Surrogate-model predictions

[surrogate r²SCAN+rVV10] tetragonal Ta2Se(001) on top of L12 Ni3Si(100): ideal work of separation = 1.95 J m-2
[surrogate r²SCAN+rVV10] orthorhombic LaGaO3(110) on top of cubic CoAl2O4(111): ideal work of separation = 2.59 J m-2
[surrogate r²SCAN+rVV10] AlB2-type YbSi2(11-20) on top of hexagonal Ti2InN(0001): ideal work of separation = 3.22 J m-2
[surrogate r²SCAN+rVV10] La(001)–NaCl(001) (rock salt structure) interface (remark: this method failed a lab check: a work of adhesion's change between two substrates): ideal work of separation = 0.32 J m-2
[surrogate r²SCAN+rVV10] L12 Ni3Si(111) on top of ε-GaSe(0001) (remark: this method failed a lab check: work of separation): ideal work of separation = 0.75 J m-2
[surrogate r²SCAN+rVV10] orthorhombic Cu2SnTe3(010) on top of orthorhombic CaTiO3(100) (remark: this method failed a lab check: work of separation): ideal work of separation = 0.36 J m-2
[surrogate r²SCAN+rVV10] oP10-CrB4(001) on top of cubic Fe(110): ideal work of separation = 4.87 J m-2
[surrogate r²SCAN+rVV10] Pm-3m PdCu3(100) on Cmcm ScSi(001): ideal work of separation = 3.11 J m-2
[surrogate r²SCAN+rVV10] Fm-3m NdTe(100) on F-43m GaP(110) (remark: this method failed a lab check: work of separation): ideal work of separation = 0.86 J m-2
[surrogate r²SCAN+rVV10] tetragonal W5Si3(101) on top of hcp Os(0001): ideal work of separation = 5.52 J m-2
[surrogate r²SCAN+rVV10] hexagonal TiSe(10-10) on top of orthorhombic Ni3B(001): ideal work of separation = 2.78 J m-2
[surrogate r²SCAN+rVV10] tetragonal TiAl(101) on top of trigonal Sb2Te(0001): ideal work of separation = 1.28 J m-2
[surrogate r²SCAN+rVV10] trigonal Te(10-10) on top of orthorhombic LaYO3(001): ideal work of separation = 0.71 J m-2
[surrogate r²SCAN+rVV10] tetragonal W5Si3(110) on top of orthorhombic ScAlN2(010) [wurtzite (10-10)] (remark: this method failed a lab check: work of separation): ideal work of separation = 2.74 J m-2
[surrogate r²SCAN+rVV10] orthorhombic YF3(010) on top of antifluorite Mg2Si(110): ideal work of separation = 0.85 J m-2
[surrogate r²SCAN+rVV10] orthorhombic YGe(010) on top of pyrite-type PdAs2(110): ideal work of separation = 2.18 J m-2